Estimated by a model fitted to DFT

- Hf0.5Zr0.5O2 in hafnia's polar orthorhombic form, with Hf and Zr in alternate (001) planes, Ta on Hf's site next to Ta on Hf's site: ML-predicted HSE06 (remark: shallow levels aren't counted) +2/+1 level, VBM-referenced 4.49 eV
- ferroelectric orthorhombic HfO2, Re on the Hf site beside C on the O site: estimated HSE06 (remark: shallow levels aren't counted) ε(0/-1) referenced to the valence band edge 3.51 eV
- wurtzite ZnO, Sn on Zn's site next to interstitial Li: ML-estimated HSE06 (remark: shallow levels aren't counted) location of ε(+3/+1) above the valence band edge 1.92 eV
- wurtzite GaN, single S atom replacing N adjacent to one Be atom in an interstitial position: estimated HSE06 (remark: shallow levels aren't counted) ε(+3/+1) referenced to the valence band edge 2.82 eV
- 4H-SiC (space group P63mc), Ge on Si's site next to interstitial Si: ML-predicted HSE06 (remark: shallow levels aren't counted) transition level above valence band (+2/+1) 2.08 eV
- zinc-blende InP (space group F-43m), nearest-neighbor pair of a Na_In substitution and sodium replacing an indium atom: estimated HSE06 (remark: shallow levels aren't counted) transition level above valence band (0/-1) 0.36 eV
- h-BN (space group P63/mmc), Al on B's site next to Ta on B's site: surrogate HSE06 (remark: shallow levels aren't counted) ε(-1/-2) − E_V 5.07 eV
- monoclinic ZrO2 (space group P21/c), O vacancy directly beside Li at an interstitial site: ML-predicted HSE06 (remark: shallow levels aren't counted) transition level above valence band (+1/0) 4.57 eV
- alpha-Al2O3, substitutional Ba on the Al site next to the Be-on-Al substitution: ML-estimated HSE06 (remark: shallow levels aren't counted) energy of the +1/0 transition above the valence band top 1.15 eV
- ZrSiO4 (space group I41/amd), nitrogen atom occupying an oxygen site next to an oxygen atom at an interstitial site: surrogate HSE06 (remark: shallow levels aren't counted) thermodynamic -1/-3 level above the valence band 4.02 eV
- rutile TiO2 (space group P42/mnm), vacant Ti site and one Be atom in place of a host Ti atom side by side: ML-HSE06 (remark: shallow levels aren't counted) thermodynamic -2/-6 level above the valence band 1.24 eV
- hafnon, HfSiO4, first-neighbour pair formed by Mg on the Si sublattice and the C_Si substitutional defect: surrogate HSE06 (remark: shallow levels aren't counted) energy of the 0/-1 transition above the valence band top 1.69 eV
- β-Ga2O3, nearest-neighbour configuration of C occupying one O site and Fe on the Ga sublattice: estimated HSE06 (remark: shallow levels aren't counted) ε(+3/0) referenced to the valence band edge 2.5 eV
- c-In2O3, complex of Te substituting for O and In occupying one O site at nearest-neighbour separation: surrogate HSE06 (remark: shallow levels aren't counted) location of ε(+5/+3) above the valence band edge 1.02 eV
- zinc-blende ZnS (space group F-43m), complex of a Be_Zn substitution and a Ga atom occupying a Zn site: estimated HSE06 (remark: shallow levels aren't counted) +1/-1 level relative to the VBM 3.07 eV
- diamond, single H interstitial and the Ni interstitial side by side: surrogate HSE06 (remark: shallow levels aren't counted) position of the 0/-1 level above the VBM 4.03 eV
- SiGe, ordered as zinc blende (the real alloy is random), interstitial H next to interstitial Ni: ML-estimated HSE06 (remark: shallow levels aren't counted) thermodynamic charge transition level (+1/0) from the valence band 0.43 eV
- Si-I, Sn-on-Si substitution next to the Mn_i defect: estimated HSE06 (remark: shallow levels aren't counted) position of the +2/+1 level above the VBM 0.34 eV
- rhombohedral LaAlO3, Hf on Al's site next to Mn on Al's site: surrogate HSE06 (remark: shallow levels aren't counted) transition level above valence band (+2/+1) 1.62 eV
- zinc-blende GaAs, F on the As sublattice next to the C-on-As substitution: surrogate HSE06 (remark: shallow levels aren't counted) +1/0 thermodynamic level (from VBM) 0.96 eV
- cuprite Cu2O, Ti substituting for Cu beside a Nb atom occupying a Cu site: surrogate HSE06 (remark: shallow levels aren't counted) transition level above valence band (+3/+2) 0.53 eV
- β-Si3N4, vacant silicon site beside a Sn_Si substitution: estimated HSE06 (remark: shallow levels aren't counted) transition level above valence band (-3/-4) 3.3 eV
- MgO (space group Fm-3m), V_Mg-Cl_i complex: ML-predicted HSE06 (remark: shallow levels aren't counted) (0/-1) level measured from the valence band maximum 1.18 eV
- bulk 2H-WSe2, B_W-Cl_Se pair: ML-predicted HSE06 (remark: shallow levels aren't counted) transition level above valence band (0/-1) 0.17 eV